Predictions of a model fitted to DFT for materials that may not exist (not first-principles results).

formula & symmetry & system & method & remark & result \\
\hline
Al$_{35}$Cr$_{8}$Fe$_{24}$Ni$_{8}$Au$_{5}$ & Pmmm & - & ML-r2SCAN & - & bulk modulus 131 GPa \\
junction between β-Ga$_{0.75}$Al$_{1.25}$O$_{3}$ and β-Al$_{1.25}$In$_{0.5}$Ga$_{0.25}$O$_{3}$, strained to β-Ga$_{2}$O$_{3}$ (010) & - & - & an ML model of a dielectric-dependent hybrid+SOC & this method failed a lab check & valence band lineup (first layer measured from the second layer) 0.09 eV \\
a-HfSiO$_{4}$ covered by Lu$_{3}$Rh & - & - & ML-r2SCAN & a learned potential made the glass; this method failed a lab check & effective gate work function φ$_{m}$,eff 3.73 eV \\
V$_{2}$SiO$_{4}$ & Pnma & O vacancy & ML-HSE06 & further charges may be stable & transition level ε(+/0) measured from the VBM 0.81 eV \\
K$_{4}$In$_{2}$UGe$_{4}$O$_{16}$ & P$\bar{1}$ & - & ML-r2SCAN & - & m$_{h}$* 8.3 m_0 \\
Hf$_{2}$Pd$_{2}$AlSb & I$\bar{4}$2d & C-on-Sb substitution, Δμ at the growth limit of lowest defect ΔH$_{f}$ & ML-r2SCAN with HSE06 band edges & further charges may be stable & defect formation energy at mid-gap 5.85 eV \\
TiZnCu2Ag3Cl10 & P-1 & - & ML-r2SCAN+D4 & - & formation enthalpy -1.03 eV per atom \\
Sr$_{4}$Sc$_{2}$Sn$_{3}$Ir$_{3}$ & P4mm & - & ML-r2SCAN & - & room-temperature resistivity 53 μΩ·cm \\